Machine-learning estimates, not calculations

[estimated HSE06 hybrid DFT] α-quartz silica [P3_221, No. 154], phosphorus replacing oxygen neighboring niobium replacing silicon (P_O–Nb_Si): Eb for EF at the VBM (> 0 is attractive) = 0.07 eV
[ML-predicted HSE06 hybrid DFT] c-silicon, lithium interstitial neighboring a copper interstitial (Li_i–Cu_i): Eb for EF at midgap (> 0 is attractive) = -0.23 eV
[ML-predicted HSE06 hybrid DFT] wurtzite AlN [P63mc], B on Al's site next to interstitial C: Eb for EF at the CBM (> 0 is attractive) = 1.47 eV
[ML-HSE06 hybrid DFT] B1 magnesium oxide, iron interstitial neighboring scandium replacing magnesium (Fe_i–Sc_Mg): Eb for neutral defects (> 0 is attractive) = 0.53 eV
[estimated HSE06 hybrid DFT] 4H-silicon carbide, vanadium interstitial neighboring a silicon-on-carbon antisite defect: Eb for (Si_C-vanadium_i)[1+] from Si_C[0] + vanadium_i[1+] (> 0 is attractive) = 0.88 eV
[ML-predicted HSE06 hybrid DFT] wurtzite zinc oxide [P6_3mc, No. 186], lithium interstitial neighboring a lithium interstitial (Li_i–Li_i): Eb for (Li_i-Li_i)[2+] from Li_i[1+] + Li_i[1+] (> 0 is attractive) = -0.32 eV
[surrogate HSE06 hybrid DFT] m-zirconia, iron interstitial neighboring titanium replacing zirconium (Fe_i–Ti_Zr): Eb for (Ti_Zr-Fe_i)[0] from Ti_Zr[1−] + Fe_i[1+] (> 0 is attractive) = 0.7 eV
[estimated HSE06 hybrid DFT] sapphire (alumina), aluminum vacancy neighboring carbon replacing oxygen (V_Al–C_O): Eb for (C_O-V_Al)[5+] from C_O[4+] + V_Al[1+] (> 0 is attractive) = 7.19 eV
[ML-HSE06 hybrid DFT] monoclinic gallium oxide, iron replacing gallium neighboring aluminum replacing gallium (Fe_Ga–Al_Ga): Eb for EF at the CBM (> 0 is attractive) = 0.01 eV
[ML-HSE06 hybrid DFT] diamond (carbon), copper interstitial neighboring substitutional strontium (Cu_i–Sr_C): Eb for EF at the VBM (> 0 is attractive) = 0.49 eV
[estimated HSE06 hybrid DFT] bixbyite indium oxide, strontium replacing indium neighboring aluminum replacing indium (Sr_In–Al_In): Eb for (Al_In-Sr_In)[1+] from Al_In[1+] + Sr_In[0] (> 0 is attractive) = 0.69 eV
[estimated HSE06 hybrid DFT] baddeleyite-type hafnium oxide, native oxygen interstitial neighboring a copper interstitial (O_i–Cu_i): Eb for neutral defects (> 0 is attractive) = 3.91 eV